# ML estimates (not calculations)

Task: estimate the ML-DFT (PBEsol) result for Sc4Ni2N in No. 227.
Answer: E_f -0.9 eV atom⁻¹

Q: What does ML-r2SCAN+rVV10 with HSE06 band edges give for an Ir(110)/SrCaGe(001) stack (remark: this method failed a lab check)?
A: The Ec − EF at the interface is 0.6 eV.

Task: estimate the ML-DFT (r2SCAN) result for Y21Mg3Mn16Ga8 in Cc.
Answer: ωp 1.0 eV

Q: What does ML-DFT (r2SCAN) give for Th2CdP2O2 in No. 216?
A: The effective mass (holes) is 0.7 m0.

Task: estimate the ML-r2SCAN+rVV10 result for Cs5K6CuBi4 in No. 2.
Answer: effective mass (holes) 4 m0

Task: estimate the ML-HSE06 with spin-orbit coupling where it matters result for CdGa2O4 in No. 62 (carriers: electrons).
Answer: average electron effective mass 0.24 m0

Task: estimate the ML-r2SCAN+rVV10 result for Al as a dilute alloying solute in Sb in No. 166.
Answer: heat of solution with respect to the pure elemental solute 0.3 eV

Task: estimate the ML model of the study of adsorption in HSE06 (starting from r2SCAN's structures) result for the (201) surface of Ca6PdAu5 in Cmmm.
Answer: HSE06 adsorption energy of S -2.1 eV

Q: What does ML-RPBE give for the (120) Sr6TiTlCo9 surface in No. 38?
A: The OH adsorption energy (RPBE) is -1.8 eV.

Q: What does ML-DFT (r2SCAN) give for Au6Al2Sn in No. 12?
A: The E_f is -0.2 eV atom⁻¹.

Q: What does ML-r2SCAN+rVV10 give for ordered MgTe0.75S0.25 in No. 115?
A: The mean κ_lat at 300 K with no phonon–isotope scattering (r2SCAN phonon BTE) is 9 W/m-K.

Task: estimate the ML-DFT (r2SCAN) result for Zr3RhAu2Al3 in No. 189.
Answer: ωp 2.8 eV

Q: What does ML-DFT (r2SCAN) give for the (01-18) Hf3WC4 surface in No. 166?
A: The r2SCAN-calculated adsorption energy E_ads for OH is -1.0 eV.

Task: estimate the ML-DFT (r2SCAN) result for RaMgTa3ZnC in No. 129.
Answer: compression modulus 66 GPa

Task: estimate the ML-r2SCAN+rVV10 result for Pt(001) on Ti-ended Ti2GaC(0001) (211 MAX structure) (remark: this method failed a lab check).
Answer: work of interfacial separation per unit area 6.4 J/m2

Q: What does ML-DFT (r2SCAN) give for SrCa2Pd in Cmcm?
A: The ωp is 2.7 eV.

Task: estimate the ML model of a learned potential result for Al36.3Sc6.4O43.5N13.7 glass.
Answer: ρ 3.1 g/cc

Q: What does ML-DFT (r2SCAN) give for CoIn2Sn in No. 123?
A: The E_f is 0.2 eV atom⁻¹.

Task: estimate the ML-DFT (r2SCAN) result for YTm3O6 in No. 11.
Answer: high-frequency dielectric constant ε∞ 4.1

Task: estimate the ML-DFT (r2SCAN) result for CdHgSe2 in I-42d (temperature: 300).
Answer: mean κ_lat at 300 K with no phonon–isotope scattering (r2SCAN phonon BTE) 0.6 W/m-K

Task: estimate the ML-DFT (r2SCAN) result for the (100) Mg6SiS6O2 surface in No. 4 (from the bulk band edges).
Answer: ionization potential 6.2 eV

Q: What does ML-r2SCAN+rVV10 give for AuSc31Se32S16 in No. 12?
A: The average electron effective mass is 1.6 m0.

Task: estimate the ML-DFT (r2SCAN) result for NdMgAu4Ga2 in No. 166.
Answer: E_f -0.6 eV atom⁻¹

Q: What does ML-DFT (r2SCAN) give for the (11-2) Mg4Al3 surface in No. 15?
A: The WF is 3.8 eV.